These calculated values have been blurred a little, so none is exact

crystal & symmetry & system & theory & remark & result \\
\hline
monoclinic ZrO$_2$ & No. 14 & Cl$_{O}$-F$_{i}$ associate & approximate HSE06 & F_i can rearrange into a lower defect & pairing energy ((Cl$_{O}$-F$_{i}$)$^{0}$ formed from Cl$_{O}^{+1}$ + F$_{i}^{-1}$, positive = bound) 0.61 eV \\
AlN & P63mc & La migration by the interstitial mechanism, wurtzite, charge +3 & approximate r2SCAN & In r2SCAN a form with the displaced host atom further from the guest, or the host further rearranged, lies up to 1.0 eV below the lowest compact form & migration energy for two-dimensional diffusion in the (0 0 1) plane 1.87 eV \\
zincblende Si$_{0.5}$Ge$_{0.5}$ & No. 216 & C$_{Si}$-Vac$_{Ge}$ associate, long-range-ordered alloy & approximate HSE06 & C_Si–v_Ge(-1) can rearrange into a lower defect; C_Si–v_Ge(-2) can rearrange into a lower defect & (-1/-2) level's depth below the conduction band minimum 0.42 eV \\
Si2N2O & Cmc21 & B on Si's site next to a vacancy of N & approximate HSE06 & B_Si–v_N can rearrange into a lower defect & (0/-2) level relative to the valence band maximum 5.94 eV \\
α-GaN & - & Mg$_{Ga}$-Zn$_{Ga}$ associate & approximate HSE06 & - & pairing energy (neutral pair from neutral constituents, positive = bound) 0.37 eV \\
hexagonal La$_2$O$_3$ & No. 164 & N$_{O}$-Sr$_{La}$ associate & approximate HSE06 & the host may rearrange around N_O–Sr_La(0) & pairing energy (neutral pair from neutral constituents, positive = bound) 1.6 eV \\
alpha-quartz SiO$_2$ & - & S$_{O}$-Zr$_{Si}$ associate & approximate HSE06 & - & pairing energy (neutral pair from neutral constituents, positive = bound) 0.38 eV \\
monoclinic HfO$_2$ & - & Y$_{Hf}$-Zr$_{Hf}$ associate & approximate HSE06 & - & pairing energy (Fermi level in the middle of the gap, positive = bound) 0.19 eV \\
ordered Hf$_{0.5}$Zr$_{0.5}$O$_2$ & No. 7 & Mg$_{Hf}$-Y$_{Zr}$ associate, long-range-ordered alloy & approximate HSE06 & - & (-1/-3) level relative to the valence band maximum 1.33 eV \\
4H-SiC & No. 186 & B$_{C}$-Sc$_{Si}$ associate & approximate HSE06 & B_C–Sc_Si can rearrange into a lower defect & pairing energy ((B$_{C}$-Sc$_{Si}$)$^{-1}$ formed from B$_{C}^{0}$ + Sc$_{Si}^{-1}$, positive = bound) 0.84 eV \\
diamond-cubic Ge & Fd-3m & Bi on Ge's site next to Bi on Ge's site & approximate HSE06 & - & pairing energy (neutral pair from neutral constituents, positive = bound) 0.03 eV \\
rocksalt MgO & - & Li$_{Mg}$-Na$_{Mg}$ associate & approximate HSE06 & - & pairing energy (neutral pair from neutral constituents, positive = bound) 0.01 eV \\
Si-I & - & Zn$_{Si}$-Zn$_{Si}$ associate & approximate HSE06 & - & (0/-1) level relative to the valence band maximum 0.55 eV \\
cubic Y2O3 & Ia-3 & Si on Y's site next to Si on Y's site & approximate HSE06 & - & pairing energy ((Si$_{Y}$-Si$_{Y}$)$^{+3}$ formed from Si$_{Y}^{+1}$ + Si$_{Y}^{+2}$, positive = bound) 0.78 eV \\
cuprite Cu$_2$O & - & Zn$_{Cu}$-H$_{i}$ associate & approximate HSE06 & - & pairing energy (neutral pair from neutral constituents, positive = bound) 0.8 eV \\
β-Si3N4 & P63/m & Al on Si's site next to B on Si's site & approximate HSE06 & - & pairing energy (neutral pair from neutral constituents, positive = bound) 0.41 eV \\
CuAu-I ordered InGaAs2 & P-4m2 & Si on Ga's site next to Si on In's site, an ordered alloy & approximate HSE06 & Si_Ga–Si_In(+2) can rearrange into a lower defect & pairing energy ((Si$_{Ga}$-Si$_{In}$)$^{+2}$ formed from Si$_{Ga}^{+1}$ + Si$_{In}^{+1}$, positive = bound) -0.49 eV \\
alpha-Al$_2$O$_3$ & - & Ga$_{Al}$-Cu$_{i}$ associate & approximate HSE06 & - & pairing energy (neutral pair from neutral constituents, positive = bound) 1.44 eV \\
ZB GaAs & - & B$_{Ga}$-Si$_{Ga}$ associate & approximate HSE06 & - & pairing energy (Fermi level at the valence band maximum, positive = bound) -0.07 eV \\
2H-WSe$_2$ & - & N$_{Se}$-Ta$_{W}$ associate & approximate HSE06 & - & (-1/-2) level relative to the valence band maximum 0.84 eV \\
zircon-type HfSiO$_4$ & - & Vac$_{O}$-H$_{i}$ associate & approximate HSE06 & the atom fills the vacancy & pairing energy ((Vac$_{O}$-H$_{i}$)$^{+1}$ formed from Vac$_{O}^{0}$ + H$_{i}^{+1}$, positive = bound) 1.81 eV \\
rutile SnO$_2$ & No. 136 & chlorine hopping between interstitial positions, 1- charge state & approximate HSE06 & - & migration energy (E$_m$) parallel to [0 0 1] 0.09 eV \\
GeO2 & P3121 & Ti migration by the interstitial mechanism, α-quartz, charge +4 & approximate HSE06 & - & migration energy (E$_m$) parallel to [0 0 1] 1.13 eV \\
β-Ga2O3 & C2/m & Be on Ga's site next to Zr on Ga's site & approximate HSE06 & - & pairing energy (neutral pair from neutral constituents, positive = bound) 3.2 eV \\
zincblende InP & No. 216 & P$_{In}$-Se$_{P}$ associate & approximate HSE06 & - & pairing energy ((P$_{In}$-Se$_{P}$)$^{+2}$ formed from P$_{In}^{+1}$ + Se$_{P}^{+1}$, positive = bound) 0.14 eV \\
h-BN & No. 194 & C$_{N}$-Vac$_{N}$ associate & approximate HSE06 & C_N–v_N(0) has rearranged away from the named sites & (+1/0) level relative to the valence band maximum 0.78 eV \\
anatase TiO$_2$ & No. 141 & tin hopping between interstitial positions, 4+ charge state & approximate r2SCAN & In r2SCAN a form with the displaced host atom further from the guest, or the host further rearranged, lies up to 0.2 eV below the lowest compact form & migration barrier for 3D percolation 1.57 eV \\
cubic Sc2O3 & Ia-3 & interstitial H next to interstitial H & approximate HSE06 & - & pairing energy ((H$_{i}$-H$_{i}$)$^{-2}$ formed from H$_{i}^{-1}$ + H$_{i}^{-1}$, positive = bound) -0.08 eV \\
zincite (ZnO) & - & Li$_{Zn}$-Vac$_{Zn}$ associate & approximate HSE06 & - & (0/-1) level relative to the valence band maximum 0.3 eV \\
fcc Ir & No. 225 & vacancy-mediated copper diffusion on the iridium sublattice & approximate r2SCAN & - & migration barrier for 3D percolation 2.62 eV \\
C & Fd-3m & Mg on C's site next to interstitial C & approximate HSE06 & - & (-1/-2) level's depth below the conduction band minimum 1.03 eV \\
LaAlO3 & R-3c & Ta migration by the interstitial mechanism, rhombohedral, charge +5 & approximate r2SCAN & In r2SCAN a form with the displaced host atom further from the guest, or the host further rearranged, lies up to 0.7 eV below the lowest compact form & migration barrier for 3D percolation 4 eV \\